Estimated by a model fitted to DFT

[estimated r2SCAN+rVV10] K(110) coating on N-terminated Ti3AlN(001) (remark: this method has passed no lab check, and failed one on pairs that react): ideal work of separation = 0.7 J/m²
[estimated r2SCAN+rVV10] fcc Al(111)/cubic AgCl(100) stack (remark: this method failed a lab check: work of separation): ideal work of separation = 1 J/m²